Estimates for ideal, clean interfaces

* hexagonal CdS(101̄0) covered by BaCu₂S₂(101): surrogate r2SCAN+rVV10 work of separation 1.08 J/m²
* Ag₂ZnSnS₄(001) covered by ZnSiAs₂(100): surrogate r2SCAN+rVV10 work of separation 0.47 J/m²
* K₂PdCl₆(111) covered by SnSe₂(0001): surrogate r2SCAN+rVV10 work of separation 0.22 J/m²
* BaGeF₆(011̄2) covered by rhombohedral GeTe(112̄0): surrogate r2SCAN+rVV10 work of separation 0.27 J/m²
* Hf-terminated SrHfO₃(010) covered by Be(0001): surrogate r2SCAN+rVV10 (remark: this method failed a lab check: a work of adhesion's change between two substrates) work of separation 1.17 J/m²
* Y₂MoO₆(100) covered by YB₁₂(100): surrogate r2SCAN+rVV10 (remark: this method failed a lab check: work of separation) work of separation 2.11 J/m²
* cubic ZnS(100) covered by Au(111): surrogate r2SCAN+rVV10 (remark: this method failed a lab check: work of separation) work of separation 0.94 J/m²
* LaCuOSe(101) covered by TiSi₂(001) (Fddd): surrogate r2SCAN+rVV10 (remark: this method failed a lab check: work of separation) work of separation 1.48 J/m²
* NaH(100) covered by Pd₃B(110): surrogate r2SCAN+rVV10 (remark: this method failed a lab check: work of separation) work of separation 1.35 J/m²
* SrHfO₃(101) covered by TiAlN₂(001) [rock salt (100)]: surrogate r2SCAN+rVV10 (remark: this method failed a lab check: work of separation) work of separation 2.91 J/m²
* Ca₃AsN(110) covered by Li₂O(111): surrogate r2SCAN+rVV10 work of separation 0.72 J/m²
* LiO(112̄0) covered by Mg₂Si(110): surrogate r2SCAN+rVV10 work of separation 2.34 J/m²
* NbIr(101) covered by FeNi₃(111): surrogate r2SCAN+rVV10 work of separation 4.58 J/m²
* Y₅Si₃(0001) covered by Ta₂AlC(0001): surrogate r2SCAN+rVV10 work of separation 3.7 J/m²
* BiTi₈O₇(010) covered by Nb₂C(100): surrogate r2SCAN+rVV10 work of separation 2.94 J/m²
* LaPd₃(111) covered by fcc Co(111): surrogate r2SCAN+rVV10 work of separation 2.81 J/m²
* Fm-3m HoAs(100) on C2/m TaSb2(20-1): surrogate r2SCAN+rVV10 work of separation 0.86 J/m²
* Nb₃Sn(110) covered by ZrMo₂(110): surrogate r2SCAN+rVV10 work of separation 6.23 J/m²
* CuGaSe₂(110) covered by Ba₂NF(101̄4): surrogate r2SCAN+rVV10 work of separation 0.77 J/m²
* As₂Te₃(100) covered by FeB(001): surrogate r2SCAN+rVV10 (remark: this method failed a lab check: work of separation) work of separation 1.01 J/m²
* ScPO₄(110) covered by TiAlN₂(001) [rock salt (100)]: surrogate r2SCAN+rVV10 (remark: this method failed a lab check: work of separation) work of separation 1.31 J/m²
* HfSe₂(0001) covered by TlInSe₂(110): surrogate r2SCAN+rVV10 work of separation 0.24 J/m²
* I4/m Ga2Te5(101) on Cmce KO(010): surrogate r2SCAN+rVV10 work of separation 0.46 J/m²
* I4/mmm Sr4As2O(001) on I-4 Cu2ZnSnS4(100): surrogate r2SCAN+rVV10 work of separation 0.89 J/m²
* LaCu₂(101̄1) covered by ZrPtGe(100): surrogate r2SCAN+rVV10 work of separation 2.52 J/m²
* Cd(0001) on B-ended W2B(001) (CuAl2 structure): surrogate r2SCAN+rVV10 (remark: this method has passed no lab check, and failed one on pairs that react) work of separation 1.73 J/m²
* AlB2-type YSi₂(101̄1) covered by Cr(100): surrogate r2SCAN+rVV10 work of separation 2.57 J/m²
* Fd-3m ScNi2(111) on P63mc BeO(11-20): surrogate r2SCAN+rVV10 (remark: this method failed a lab check: work of separation) work of separation 1.14 J/m²
* P63/mmc Ta2GaC(0001) on I4/mcm Hf2Ge(112): surrogate r2SCAN+rVV10 work of separation 4.45 J/m²
* NbRu(101) covered by V₆Si₅(011): surrogate r2SCAN+rVV10 work of separation 4 J/m²
* WC(101̄1) covered by ScS(100): surrogate r2SCAN+rVV10 work of separation 3 J/m²
* HfTe₂(0001) covered by Mo₅Si₃(100): surrogate r2SCAN+rVV10 work of separation 1.06 J/m²